Approximate values: calculated results with some random noise added.

Next is Ge<sub>i</sub> diffusion in hexagonal boron nitride (net charge 0, unpaired electrons: 2), where approximate r2SCAN meta-GGA puts the migration energy for two-dimensional diffusion in the (0 0 1) plane at 0.04 eV.
Property: charge-state transition level (2+/+) referenced to the VBM; system: a complex of substitutional Si and substitutional S (SiGe–SGe) in diamond-cubic germanium; approximate r2SCAN meta-GGA value: about 0.1 eV.
The table lists the approximate r2SCAN meta-GGA relative energy of the most stable configuration found at 4.18 Å separation (q = -2, closest pair set to zero) for a complex of a N-on-O substitution and a La-on-Hf substitution (NO–LaHf) in ferroelectric orthorhombic hafnium dioxide as -0.50 eV.
The maximum E<sub>saddle</sub> among steps that move the dopant that approximate r2SCAN meta-GGA assigns to Si migration by the vacancy mechanism in TiC (Fm-3m, rock-salt, on Ti's site, paired with a vacancy of Ti) (remark: The C atoms round a vacancy of Ti can bond to each other in many ways, of which a search meets only some) is 4.89 eV.
In the approximate r2SCAN meta-GGA description of In migration by the vacancy mechanism in Cu (Fm-3m, fcc, on Cu's site, paired with a vacancy of Cu), the diffusional activation energy is about 1.09 eV.
According to approximate r2SCAN with HSE06 band edges, the barrier height Φ<sub>Bp</sub> for the CrB/H-terminated diamond(110) metal-semiconductor junction (remark: this method failed its lab check) equals 0.05 eV.
Turning to Cr<sub>i</sub> diffusion in 3C-carborundum (singly positive, unpaired electrons: 5), the approximate r2SCAN meta-GGA barrier to long-range migration in three dimensions amounts to about 3.42 eV.
For Ti migration by the vacancy mechanism in Ru (P63/mmc, hcp, on Ru's site, paired with a vacancy of Ru), the formation energy ΔE<sub>f</sub> per vacancy expected from approximate r2SCAN meta-GGA is about 3.06 eV.
